Machine-learning estimates, not calculations

We ran ML-predicted r²SCAN+rVV10 on cubic LaPd3 (111) covered by orthorhombic Ni3B (010) and found that its work of separation is 3.43 J m-2.

When tetragonal CuAlSe2 (110) covered by zinc-blende BeTe (110) is calculated with ML-predicted r²SCAN+rVV10, the work of separation is 1.18 J m-2.

We ran ML-predicted r²SCAN+rVV10 on β-NaN3 (01-12) covered by hexagonal Ti5Si3 (10-10) (remark: this method failed a lab check: work of separation) and found that its work of separation is 1.33 J m-2.

When tetragonal ThOS (001) covered by orthorhombic ZnSb (100) is calculated with ML-predicted r²SCAN+rVV10, the work of separation is 0.39 J m-2.

When α-SnWO4 (010) covered by L12 ScRh3 (111) is calculated with ML-predicted r²SCAN+rVV10 (remark: this method failed a lab check: work of separation), the work of separation is 1.74 J m-2.

When Ba(110) on NbC(110) (rock salt structure) is calculated with ML-predicted r²SCAN+rVV10 (remark: this method has passed no lab check, and failed one on pairs that react), the work of separation is 2.31 J m-2.

When Fm-3m Al(100) on Cmce Ba2PdF6(100) is calculated with ML-predicted r²SCAN+rVV10 (remark: this method failed a lab check: work of separation), the work of separation is 1.09 J m-2.

When orthorhombic Co2Si (101) covered by hexagonal Tc (10-10) is calculated with ML-predicted r²SCAN+rVV10, the work of separation is 5.27 J m-2.

We ran ML-predicted r²SCAN+rVV10 on cubic YH2 (110) covered by bcc K (110) and found that its work of separation is 0.61 J m-2.

When cubic SrS (100) covered by tetragonal NbP (001) is calculated with ML-predicted r²SCAN+rVV10 (remark: this method failed a lab check: work of separation), the work of separation is 1.26 J m-2.

When cubic GeTe (110) covered by cubic KZnF3 (100) is calculated with ML-predicted r²SCAN+rVV10, the work of separation is 0.46 J m-2.

When Pm-3n Mo3Ga(111) on Pm-3n V3Ge(111) is calculated with ML-predicted r²SCAN+rVV10, the work of separation is 5.65 J m-2.

We ran ML-predicted r²SCAN+rVV10 on Pm-3m HoMg(100) on P63/mmc Be(0001) and found that its work of separation is 2.65 J m-2.

When cubic BaSnO3 (100) covered by tetragonal ZrSiSe (001) is calculated with ML-predicted r²SCAN+rVV10 (remark: this method failed a lab check: work of separation), the work of separation is 0.43 J m-2.

We ran ML-predicted r²SCAN+rVV10 on rhombohedral PdCoO2 (01-12) covered by tetragonal Nb5Se4 (100) and found that its work of separation is 0.75 J m-2.

When monoclinic Ga4GeO8 (001) covered by cubic FeSi (110) is calculated with ML-predicted r²SCAN+rVV10, the work of separation is 2.07 J m-2.

We ran ML-predicted r²SCAN+rVV10 on P21/m NbSe3(001) on Pnma GeS(001) (remark: this method failed a lab check: work of separation) and found that its work of separation is 0.52 J m-2.

When Cmcm Pd3S(110) on I4/mmm In(001) is calculated with ML-predicted r²SCAN+rVV10, the work of separation is 2.65 J m-2.

When tetragonal Ba2SnO4 (001) covered by orthorhombic CaCl2 (100) is calculated with ML-predicted r²SCAN+rVV10, the work of separation is 0.22 J m-2.

We ran ML-predicted r²SCAN+rVV10 on a film of CoAl (110) on TaC (110) (rock salt type) (remark: this method has passed no lab check, and failed one on pairs that react) and found that its work of separation is 4.15 J m-2.

When Pnma Ni2Si(001) on Im-3m Li(110) is calculated with ML-predicted r²SCAN+rVV10, the work of separation is 2.68 J m-2.

We ran ML-predicted r²SCAN+rVV10 on orthorhombic SiSe2 (010) covered by cubic MgSe (100) and found that its work of separation is 0.21 J m-2.

We ran ML-predicted r²SCAN+rVV10 on tetragonal SnF4 (001) covered by fcc Rh (100) (remark: this method failed a lab check: work of separation) and found that its work of separation is 0.48 J m-2.

When P42/mnm GeO2(100) on I-42m Cu2CdSiTe4(001) is calculated with ML-predicted r²SCAN+rVV10, the work of separation is 0.38 J m-2.